Learned estimates of DFT results for known or invented materials (not first-principles results).

- Li2CuSi (F-43m): ML-DFT-r2SCAN plasma frequency 7.08 eV
- Ti(0001)/YVO4(110) (zircon structure) interface: ML-r2SCAN+rVV10 (remark: this method failed a lab check) work of separation 2.91 J/m²
- tetragonal ZrTe2(101) contacted by monoclinic TaSe3(10-1): ML-r2SCAN+rVV10 with HSE06 band edges (remark: this method failed a lab check) electron barrier 0.53 eV
- a-SiYScOx (Si:Y:Sc = 78:11:11): ML-DFT-r2SCAN (remark: a learned potential made the glass) formation energy -3.07 eV/atom
- (IO)2SO4 (2L): ML-r2SCAN+rVV10 (remark: this method failed a lab check) work of separation 0.266 J/m²
- PtScK2Cs3I12 (No. 2): ML-r2SCAN and r2SCAN+rVV10 static permittivity 7.5
- interface between PtSi and InAlAs2(110): ML-DFT-r2SCAN interface energy 0.66 J/m²
- NbHf3Si3 (No. 44): ML-DFT-r2SCAN phonon-limited resistivity at 300 K 45.7 μΩ cm